Values estimated by a neural network for possibly hypothetical materials.

crystal; symmetry; case; method; formation energy of a close antisite pair [eV]
CuO2Pd; R-3m, No. 166; Cu–Pd exchange defect, charge: 0; ML-r²SCAN+U; 0.93
N4OsTc7; P6_3/mmc, No. 194; Os–Tc exchange defect, charge: 0; ML-r2SCAN; 0.33
KLa3Se7Sn; P6_3, No. 173; K–Sn exchange defect, charge: 0; ML-r2SCAN; 3.39
AlAsGa2Se3; P-1, No. 2; Ga–As exchange defect, charge: 0; ML-r2SCAN; 2.14